Surrogate-model predictions for known or invented materials:

ML-HSE06 predicts that LuAsO3 (P2_1/c) has a real part of the refractive index of 1.96.
ML-r2SCAN+rVV10 and r2SCAN predicts that HgCd4Se5 (R3m) has a binding energy of the hole polaron of 21.8 meV.
ML-r²SCAN predicts that ErZr3Hg4 (Im-3m) has an E_coh with spin-orbit coupling of 3.17 eV atom⁻¹.
ML-r2SCANh, of the electrons alone, at long wavelengths gives Gd3Y2ScZnO10 (Fd-3m) a birefringence magnitude of 0.003.
ML-r²SCAN predicts that Sc10Mn2Nb5CrCo18 (P1) has a d ln M/d ln V of 1.17.
ML-r2SCAN+rVV10 shifted to the HSE06 gap predicts that C6H4BCl3O2S (C2/m) has a direct-transition absorption onset at α = 1 × 10⁴ cm⁻¹ of 4.26 eV.
ML-r²SCAN predicts that Zr5Pd9P7 (Amm2) has an interband part of Im ε(ω) at a photon energy of 1.25 eV of 27.0.
ML-r²SCAN predicts that Hf5LiSb3 (P6_3/mcm) has a vibrational Helmholtz energy A_vib at 298 K of -34 meV atom⁻¹.
ML-r²SCAN predicts that Sr2Zn17Cu3Ag2Sn4 (P-4m2) has a magnitude of the spin polarization at the Fermi level of 3.0 %.
ML-r²SCAN gives MnCu5Ge2 (P4/mmm) an interband part of Im ε(ω) at a photon energy of 1.25 eV of 29.2.
ML-r2SCAN+rVV10 gives Y4Se3 (I4/m) a ρλ along the worst axis of 32.8 ×10⁻¹⁶ Ω m².
ML-r2SCAN+rVV10 predicts that P2O3 (C2) has a crystal density of 2.47 g cm⁻³.
ML-r²SCAN gives Ga2MoO6 (P42/mnm) a m_e* in the ab plane of 0.98 mₑ.
ML-r²SCAN gives Sb3Ga5O12 (Ia-3d) a normal-incidence reflectance below the band gap of 0.139.
ML-r²SCAN predicts that CuSnAu2 (I4/mmm) has a lowest plasma frequency ω_p of 7.27 eV.
ML-r2SCAN+rVV10 predicts that P63/mmc Ti2AlN(0001) on Pm-3m YPt3(111) has a Φ(film) − Φ(substrate) of 0.49 eV.